{"compound": "1L BiOCl contacted by ZrSiSe", "method": "ML-r2SCAN+rVV10 with HSE06 band edges", "remark": "this method failed a lab check", "n-type SBH [eV]": 0.22}
{"compound": "monolayer HfS2 on Co(0001)", "method": "ML-r2SCAN+rVV10 with HSE06 band edges", "remark": "this method failed a lab check", "n-type SBH [eV]": 0.30}
{"compound": "1L PtTe₂ contacted by Os(0001)", "method": "ML-r2SCAN+rVV10 with HSE06 band edges", "remark": "this method failed a lab check", "n-type SBH [eV]": 1.02}
{"compound": "1L PbI₂ contacted by Pt(100)", "method": "ML-r2SCAN+rVV10 with HSE06 band edges", "remark": "this method failed a lab check", "n-type SBH [eV]": 0.93}